Surrogate-model predictions

{"compound": "hexagonal Mg(0001) on top of tetragonal AgGaSe2(110)", "method": "ML-predicted r2SCAN+rVV10", "remark": "this method failed a lab check: work of separation", "interface separation energy [J/m^2]": 0.9}
{"compound": "Pm-3m HoTl(100) on P-3m1 HfSe2(0001)", "method": "ML-predicted r2SCAN+rVV10", "remark": "this method failed a lab check: work of separation", "interface separation energy [J/m^2]": 1.7}
{"compound": "hexagonal Nb2GaC(0001) on top of B2 ErMg(110)", "method": "ML-predicted r2SCAN+rVV10", "interface separation energy [J/m^2]": 3.3}
{"compound": "WC-type MoP(10-10) on top of orthorhombic Zr2Se(010)", "method": "ML-predicted r2SCAN+rVV10", "interface separation energy [J/m^2]": 3.1}